Surrogate-model predictions for real and hypothetical materials (not calculations)

[ML-r2SCAN+rVV10 and HSE06] AgMn2GaSe4 (I-42m): maximum polar LO phonon wavenumber = 268 cm-1
[ML-r2SCAN+U and HSE06] Ra3CaFe2O9 (P3m1): maximum polar LO phonon wavenumber = 710 cm-1
[ML-r2SCAN and r2SCAN+rVV10] Ag2HgSnSe2S2 (C2): maximum polar LO phonon wavenumber = 343 cm-1
[ML-r2SCAN+U and HSE06] Rb3MnF7 (P4/mbm): maximum polar LO phonon wavenumber = 665 cm-1
[ML-DFT (r2SCAN)] SrMg2Ga2N4 (Cm): maximum polar LO phonon wavenumber = 737 cm-1
[ML-DFT (r2SCAN)] ScAlTeO6 (P312): maximum polar LO phonon wavenumber = 807 cm-1
[ML-r2SCAN and r2SCAN+rVV10] CsSnPuSe3 (Cmcm): maximum polar LO phonon wavenumber = 201 cm-1
[ML-DFT (r2SCAN)] Y4BeTe3P2N6 (P-1): maximum polar LO phonon wavenumber = 1107 cm-1
[ML-r2SCAN and r2SCAN+rVV10] Cu6Si4TeS10 (Pnnn): maximum polar LO phonon wavenumber = 579 cm-1
[ML-r2SCAN and r2SCAN+rVV10] In(TeO3)Br (P21/c): maximum polar LO phonon wavenumber = 770 cm-1
[ML-r2SCAN+rVV10 and HSE06] C2H12F6N2O6V2U2 (P-1): maximum polar LO phonon wavenumber = 3392 cm-1
[ML-DFT (r2SCAN)] Sr3IrO5 (C2/c): maximum polar LO phonon wavenumber = 672 cm-1
[ML-DFT (r2SCAN)] Ca10(PO4)6Se (P-3): maximum polar LO phonon wavenumber = 1137 cm-1
[ML-DFT (r2SCAN)] Ra3P4O13 (C2/c): maximum polar LO phonon wavenumber = 1267 cm-1
[ML-DFT (r2SCAN)] Ba2CaV2O8 (R-3m): maximum polar LO phonon wavenumber = 936 cm-1
[ML-r2SCAN+rVV10 and r2SCAN] HfBe4Zn2Te2Se6 (R-3m): maximum polar LO phonon wavenumber = 547 cm-1